Neither calculated nor measured, every value below is a machine-learned model's estimate of what the named method would find. Some random noise has been added.

For an interstitial F atom held at a vacant site bordered by four Si in substitutional positions in Ge (remark: all defects neutral), the binding energy of the added interstitial at the ML-predicted HSE06 level of theory is about 1.9 eV.
In this work, the stepwise interstitial binding energy for the vacancy-dopant cluster PV in Si (Fd-3m) with the C_i defect attached (remark: all defects neutral) at the ML-predicted HSE06 level is 5.3 eV.
The ML-predicted HSE06 result for the capture energy (drop in energy on adding one neutral interstitial to the neutral cluster) of a vacant site bordered by one Sb in substitutional positions in Ge with an extra Li atom between lattice sites attached is 1.45 eV.
At the ML-predicted HSE06 level, the binding energy (separated minus paired, all defects neutral) for a defect pair in SiGe, ordered as zinc blende (the real alloy is random) with substitutional Fe on the Si site next to an interstitial Ni atom is about 2.0 eV.
Going by ML-predicted HSE06, the neutral-pair binding energy (positive when the pair is more stable than its separate neutral parts) for a pair of adjacent defects in SiGe (F-43m) comprising one Cu atom in place of a host Ge atom and the Ag_i defect should be about 1.5 eV.
We report the ML-predicted HSE06 interstitial trapping energy (energy before capture minus energy after, neutral charge states throughout) for an extra Hf atom between lattice sites trapped by the C2V cluster in silicon as about 5.54 eV.
The ML-predicted HSE06 functional places the pair binding energy for an extra Na atom between lattice sites next to the Ba_Ge substitutional defect in Ge (remark: all defects neutral) at 2.0 eV.
[ML-predicted HSE06] The defect-defect binding energy for a single Cu interstitial directly beside an interstitial vanadium atom in Ge (Fd-3m) (remark: all defects neutral) is about 0.9 eV.
Entry for the first-neighbour pair formed by Ba substituting for Ge and a single Sn atom replacing Ge in Ge (remark: all defects neutral): ML-predicted HSE06 pair binding energy = about -0.1 eV.
In the case of interstitial Ag with Mo at an interstitial site as its nearest neighbour in germanium, the association energy (energy released on pairing, with all species neutral) from ML-predicted HSE06 is 0.5 eV.
The association energy (energy released on pairing, with all species neutral) obtained with ML-predicted HSE06 for the Sb_Ge substitutional defect and the Se-on-Ge substitution on neighbouring sites in germanium is 0.8 eV.
